Estimated by a model fitted to DFT

crystal  theory  remark  work of interfacial separation [J m⁻²]
Li (100) [Im3̄m] on top of CaWO₄ (001) [I4₁/a]  estimated r2SCAN+rVV10  this method failed a lab check: work of separation  0.95